| crystal | theory | interface energy [J/m²] |
|---|---|---|
| NbIr on BP(001) | ML-DFT-r2SCAN | 1.4 |
| Zn on InP (100) | ML-DFT-r2SCAN | 0.5 |
| Ta2Co on BP (001) | ML-DFT-r2SCAN | 1.2 |
| Pd3B on SiGe(001) | ML-DFT-r2SCAN | -0.2 |
| YSe on InAlP2 (110) | ML-DFT-r2SCAN | -0.1 |
| YSb on β-Ga2O3(100) | ML-DFT-r2SCAN | -2.9 |
| TiPt8 on diamond(001) | ML-DFT-r2SCAN | 3.9 |
| Nb3Sn on F-terminated diamond (110) | ML-DFT-r2SCAN | -3.2 |
| Ni3Ge on Ga2AsSb(110) | ML-DFT-r2SCAN | 0.8 |
| Zr3Au on Si (111), with S segregation | ML-DFT-r2SCAN | -0.8 |
| RuAl on Ga2AsP(110) | ML-DFT-r2SCAN | 0.9 |
| Ni5Ga3 on AlGaAs2 (110) | ML-DFT-r2SCAN | 1.1 |
| ScRh on GaN (10-10) | ML-DFT-r2SCAN | 0.4 |
| Li on BeTe (110) | ML-DFT-r2SCAN | -3.1 |
| TaB2 on AlP (001) | ML-DFT-r2SCAN | 1.2 |
| Ni on AlGaAs2(110) | ML-DFT-r2SCAN | 0.8 |